Formula; Space group; Case; Theory; Heat of solution from its element [eV]
elemental phosphorus; R-3m, No. 166; dilute Si solute; ML-r2SCAN+rVV10; 0.51